Estimates for ideal, clean interfaces

Hf(10-11)/tetragonal BaTiO3(100) interface
functional: ML-r2SCAN+rVV10
remark: this method failed a lab check: work of separation
work per unit area to separate the interface into two free surfaces: 3 J/m²

BaMg2P2(0001)/SnSe2(0001) interface
functional: ML-r2SCAN+rVV10
work per unit area to separate the interface into two free surfaces: 0.5 J/m²

SrPd5(10-10)/SrZnF4(001) interface
functional: ML-r2SCAN+rVV10
remark: this method failed a lab check: work of separation
work per unit area to separate the interface into two free surfaces: 0.8 J/m²

P63/mmc Er(0001) on P6/mmm YCu5(10-10)
functional: ML-r2SCAN+rVV10
work per unit area to separate the interface into two free surfaces: 3 J/m²

tetragonal YSi2(001)/ZnCr2O4(110) interface
functional: ML-r2SCAN+rVV10
remark: this method failed a lab check: work of separation
work per unit area to separate the interface into two free surfaces: 1.7 J/m²

monoclinic BiVO4(11-1)/MgCN2(01-12) interface
functional: ML-r2SCAN+rVV10
work per unit area to separate the interface into two free surfaces: 0.5 J/m²

NdMg2(111)/TiRe(100) interface
functional: ML-r2SCAN+rVV10
work per unit area to separate the interface into two free surfaces: 3.7 J/m²

V3B2(110)/AlTi4N3(0001) interface
functional: ML-r2SCAN+rVV10
work per unit area to separate the interface into two free surfaces: 5.8 J/m²

interface between Re(0001) and SiC(10−10) (4H type)
functional: ML-r2SCAN+rVV10
remark: this method failed its lab check
reversible work per unit area to separate the interface into two free surfaces: 3.6 J/m²

P4mm PbTiO3(100) on P4mm BaTiO3(100)
functional: ML-r2SCAN+rVV10
work per unit area to separate the interface into two free surfaces: 2.6 J/m²

Nb2AlC(10-10)/Ca4Sb2O(001) interface
functional: ML-r2SCAN+rVV10
remark: this method failed a lab check: work of separation
work per unit area to separate the interface into two free surfaces: 1.2 J/m²

Fm-3m Ca(111) on P-3m1 SrZn2P2(0001)
functional: ML-r2SCAN+rVV10
remark: this method failed a lab check: work of separation
work per unit area to separate the interface into two free surfaces: 1.7 J/m²

LuN(100)/Bi12GeO20(100) interface
functional: ML-r2SCAN+rVV10
work per unit area to separate the interface into two free surfaces: 1.3 J/m²

Ba3As2O8(01-12)/CaHCl(001) interface
functional: ML-r2SCAN+rVV10
work per unit area to separate the interface into two free surfaces: 0.5 J/m²

I4/mmm Hf3Te2(001) on Pnma SrCO3(101)
functional: ML-r2SCAN+rVV10
remark: this method failed a lab check: work of separation
work per unit area to separate the interface into two free surfaces: 0.3 J/m²

RuAl2(001)/CaGa2As2(10-14) interface
functional: ML-r2SCAN+rVV10
work per unit area to separate the interface into two free surfaces: 1.4 J/m²

TiTc(110)/LaPt2(110) interface
functional: ML-r2SCAN+rVV10
work per unit area to separate the interface into two free surfaces: 3.7 J/m²

ZnTe(111)A/BaF2(111) interface
functional: ML-r2SCAN+rVV10
work per unit area to separate the interface into two free surfaces: 0.6 J/m²

YN(100)/RbBr(100) interface
functional: ML-r2SCAN+rVV10
work per unit area to separate the interface into two free surfaces: 0.3 J/m²

NbTe4(111)/Nb2Se(100) interface
functional: ML-r2SCAN+rVV10
work per unit area to separate the interface into two free surfaces: 1.2 J/m²

P42/mnm CrO2(110) on R-3m LaCuO2(01-12)
functional: ML-r2SCAN+rVV10
remark: this method failed a lab check: work of separation
work per unit area to separate the interface into two free surfaces: 1.7 J/m²

Li(100)/ScB12(100) interface
functional: ML-r2SCAN+rVV10
work per unit area to separate the interface into two free surfaces: 2.7 J/m²

interface between Sb(0001) and CuAl2-structured Mo2B(101)
functional: ML-r2SCAN+rVV10
remark: this method has passed no lab check, and failed one on pairs that react
reversible work per unit area to separate the interface into two free surfaces: 2.3 J/m²

YCo5(10-10)/Pb(100) interface
functional: ML-r2SCAN+rVV10
work per unit area to separate the interface into two free surfaces: 2.4 J/m²